Within ML-r2SCAN+rVV10, ordered InSb0.5P0.5 (I-42d, No. 122) is found to have a hole effective mass of 0.39 m0. Ca3AlSb3 (Cmce) was studied in ML-r2SCAN+rVV10 (remark: without LO-TO splitting), where its maximum zone-center phonon frequency (no LO-TO splitting) equals 331 cm-1. A vanadium-for-Ga substitution in GaBa2GeN (P21/m, No. 11) (at the allowed chemical potentials that minimize its formation energy) was studied in ML-r2SCAN+rVV10 with HSE06 band edges (remark: further charges may be stable), where its E_form (E_F at midgap) equals 2.95 eV. Pnma Ru2Si(100) on P21/c HfO2(111), fit 2 was studied in ML-r2SCAN+rVV10 (remark: this method failed a lab check), where its separation work equals 1.83 J/m^2. Within ML-r2SCAN with HSE06 band edges, the PtSi/GaN(0001) interface (remark: this method failed a lab check) is found to have a Schottky barrier height for electrons of 1.06 eV. Within ML-r2SCAN+rVV10 with HSE06 band edges, the NiTe2/1L Sb2Te3 junction (remark: this method failed a lab check) is found to have a Schottky barrier height for electrons of 0.04 eV. Within ML-DFT-r2SCAN, LaGe3N5 (Pna21, No. 33) is found to have a CBM effective mass of 0.36 m0. Within ML-DFT-HSE06, Na2Mg7Sn2As8 (Pc) is found to have a predicted energy gap of 1.24 eV.